{"formula": "amorphous Ge₁₄As₁₁Sb₁₃Te₆₂ (at.%)", "xc": "an ML model of a learned potential", "density [g/cm³]": 5.55}
{"formula": "amorphous Si92Ta8 oxynitride with 14% N", "xc": "an ML model of a learned potential", "density [g/cm³]": 2.80}
{"formula": "amorphous Sn₂₀Ge₁₂Te₅₇Se₁₁ (at.%)", "xc": "an ML model of a learned potential", "density [g/cm³]": 5.59}
{"formula": "amorphous As₂₈Se₇₂ (at.%)", "xc": "an ML model of a learned potential", "density [g/cm³]": 4.21}
{"formula": "amorphous Ga₁₆Ge₁₇Sb₈S₅₉ (at.%)", "xc": "an ML model of a learned potential", "density [g/cm³]": 3.42}
{"formula": "amorphous Si₁₈As₁₁Se₇₁ (at.%)", "xc": "an ML model of a learned potential", "density [g/cm³]": 3.54}
{"formula": "amorphous Ge₅₀Sb₁₀Te₁₄Se₂₆ (at.%)", "xc": "an ML model of a learned potential", "density [g/cm³]": 5.03}
{"formula": "amorphous Si₀.₆₅Al₀.₃₅O₁.₁₇N₀.₄₃", "xc": "an ML model of a learned potential", "density [g/cm³]": 2.66}
{"formula": "amorphous Si38Al33Ta29 oxide", "xc": "an ML model of a learned potential", "density [g/cm³]": 3.87}
{"formula": "amorphous Si22Se78", "xc": "an ML model of a learned potential", "density [g/cm³]": 3.39}
{"formula": "amorphous Ti52Si33Ta15 oxynitride with 14% N", "xc": "an ML model of a learned potential", "density [g/cm³]": 4.16}
{"formula": "amorphous (Ta₂O₅)₀.₃₅(Al₂O₃)₀.₂₇₆(SiO₂)₀.₃₇₄", "xc": "an ML model of a learned potential", "density [g/cm³]": 4.67}
{"formula": "amorphous As22Ge29Te40S9", "xc": "an ML model of a learned potential", "density [g/cm³]": 4.92}
{"formula": "amorphous As₂₉Te₅₇Se₁₄ (at.%)", "xc": "an ML model of a learned potential", "density [g/cm³]": 5.30}
{"formula": "amorphous As62Ta38 oxide", "xc": "an ML model of a learned potential", "density [g/cm³]": 4.87}
{"formula": "amorphous Sn₃₀As₂₂Te₄₈ (at.%)", "xc": "an ML model of a learned potential", "density [g/cm³]": 5.73}
{"formula": "amorphous (Al₂O₃)₀.₆(MgO)₀.₄", "xc": "an ML model of a learned potential", "density [g/cm³]": 2.88}
{"formula": "amorphous S64Sr36 oxynitride with 27% N", "xc": "an ML model of a learned potential", "density [g/cm³]": 3.73}
{"formula": "amorphous Al43Ge33La24 oxide", "xc": "an ML model of a learned potential", "density [g/cm³]": 4.14}
{"formula": "amorphous (SiO₂)₀.₈₅₇(Al₂O₃)₀.₀₇₄(Y₂O₃)₀.₀₆₉", "xc": "an ML model of a learned potential", "density [g/cm³]": 2.57}
{"formula": "amorphous Ge₂₅Te₆₃Se₁₂ (at.%)", "xc": "an ML model of a learned potential", "density [g/cm³]": 5.13}
{"formula": "amorphous Ta63Ge37 oxynitride with 29% N", "xc": "an ML model of a learned potential", "density [g/cm³]": 6.09}
{"formula": "amorphous La51Al39Si10 oxide", "xc": "an ML model of a learned potential", "density [g/cm³]": 4.79}
{"formula": "amorphous Si15Se61Te24", "xc": "an ML model of a learned potential", "density [g/cm³]": 4.14}
{"formula": "amorphous Mg₀.₄Y₀.₃₁Si₀.₂₉O₀.₉₅N₀.₃₃", "xc": "an ML model of a learned potential", "density [g/cm³]": 3.77}
{"formula": "amorphous Ga₁₀Ge₃₀As₉Sb₂₁S₃₀ (at.%)", "xc": "an ML model of a learned potential", "density [g/cm³]": 4.55}
{"formula": "amorphous Ge₁₉As₃₃Se₂₉S₁₉ (at.%)", "xc": "an ML model of a learned potential", "density [g/cm³]": 3.89}
{"formula": "amorphous (Al₂O₃)₀.₃₉₄(SiO₂)₀.₅₄(La₂O₃)₀.₀₆₆", "xc": "an ML model of a learned potential", "density [g/cm³]": 2.99}
{"formula": "amorphous Sb83Mg17 oxide", "xc": "an ML model of a learned potential", "density [g/cm³]": 4.30}
{"formula": "amorphous Bi20Sb4Se76", "xc": "an ML model of a learned potential", "density [g/cm³]": 4.94}
{"formula": "amorphous (TiO₂)₀.₇₈₈(Al₂O₃)₀.₁₇₆(Ta₂O₅)₀.₀₃₆", "xc": "an ML model of a learned potential", "density [g/cm³]": 4.30}
{"formula": "amorphous Mg56Sb18Sr14La12 oxide", "xc": "an ML model of a learned potential", "density [g/cm³]": 4.16}